Machine-learning estimates, not calculations

cubic GaAs, complex of indium substituting for gallium and a manganese atom at an interstitial site by surrogate HSE06 -> equilibrium binding energy at the conduction band's bottom 0.07 eV
wurtzite GaN, complex of Mg at a Ga site and Te replacing a N atom by estimated HSE06 -> binding energy of the neutral pair 3.82 eV
beta-Si3N4 (P63/m), Ti in place of one Si atom paired with a Cr interstitial by surrogate HSE06 -> fixed-charge binding energy for Ti_Si(-1) + Cr_i(-1) → Ti_Si–Cr_i(-2) 0.94 eV
α-quartz SiO2 (P3221), extra, interstitial lithium atom beside rhenium replacing a silicon atom by ML-predicted HSE06 -> Fermi-level-dependent binding energy at the valence band's top -2.14 eV